Short answer: ML-estimated bandgap of Sn0.94Fe0.06O2 is 4.37 eV.
Properties of Cs2Zn15Se7S9
ML-estimated energy gap: 2.97 eV
Key facts about RbLaH2S2O9
• ML-estimated band gap: 7.20 electron volts
Caption: Sr0.5Pb0.5S unit cell. ML-estimated energy gap: 2.51 eV.
The ML-estimated band gap of AuH equals 1.59 electron volts.
The ML-estimated band gap energy of CoPO3 is generally given as 3.96 electronvolts.
In ZnHg2.25Cu0.75Se2Cl4, ML-estimated band-gap energy is 2.09 eV.
A: LuSb3Se6 (Pnnm) has an ML-estimated bandgap of 0.77 electron volts.